Machine-learning estimates, not calculations

When the Ir<sub>2</sub>Si (001)/Ca (111) interface is calculated with ML-estimated r2SCAN+rVV10, the work of separation W<sub>sep</sub> is 3.1 J/m². We ran ML-estimated r2SCAN+rVV10 on I4/mcm Co2B(211) on P4/mmm NbIr(100) and found that its work of separation W<sub>sep</sub> is 4.5 J/m². When the NiB (010)/InGaAs<sub>2</sub> (001) [zincblende (100)] interface is calculated with ML-estimated r2SCAN+rVV10 (remark: this method failed a lab check: work of separation), the work of separation W<sub>sep</sub> is 1.3 J/m². When Cmcm ScSi(010) on P4/mmm CoPt(100) is calculated with ML-estimated r2SCAN+rVV10, the work of separation W<sub>sep</sub> is 4.3 J/m².